Predictions of a model fitted to DFT:

crystal	theory	remark	hole injection barrier [eV]
Si(100) contacted by Hf$_2$Ni	ML-r2SCAN with HSE06 band edges	this method failed a lab check	0.77